Compound & Symmetry & Method & Electron effective mass m* [mₑ] \\
\hline
AsS$_{3}$Sc & P$\bar{1}$ & ML-r2SCAN & 0.77 \\
Be$_{8}$Cd$_{4}$Ni$_{2}$Pd$_{4}$S$_{3}$Se$_{15}$ & P$\bar{4}$m2 & ML-r2SCAN & 1.05 \\
garnet-type Li$_{3}$Nd$_{3}$O$_{12}$W$_{2}$ & - & ML-r2SCAN & 1.88 \\
Cl$_{5}$Se$_{2}$Sm$_{3}$ & P2$_{1}$/c & ML-r²SCAN+rVV10 & 2.06 \\
Br$_{2}$ClNbO & P$\bar{4}$2$_{1}$m & ML-r²SCAN+rVV10 & 6.8 \\
Gd$_{2}$O$_{5}$Si & Pnma & ML-r2SCAN & 3.4 \\
LaO$_{3}$Sb & R3m & ML-r2SCAN & 0.92 \\
As$_{4}$FrIO$_{6}$ & Cc & ML-r²SCAN+rVV10 & 0.85 \\
CsRbCaH4 & I4mm & ML-r2SCAN & 0.73 \\
V3In4Cu4AsO20 & P-1 & ML-r²SCAN+rVV10 & 11.9 \\
BeCs$_{2}$PSbZn & Pmn2$_{1}$ & ML-r²SCAN+rVV10 & 0.63 \\
ordered CsBr$_{0.2}$Cl$_{0.8}$ & I4/m & ML-r²SCAN+rVV10 & 0.41 \\
AlRb$_{2}$S$_{4}$ & I$\bar{4}$m2 & ML-r²SCAN+U & 1.72 \\
AsCl$_{9}$K$_{2}$NaP & R$\bar{3}$ & ML-r²SCAN+rVV10 & 1.77 \\
Y2BeAl2O7 & P-421m & ML-r2SCAN & 0.53 \\
Zn3Sn13H8Cl2O9 & Cc & ML-r²SCAN+rVV10 & 0.98 \\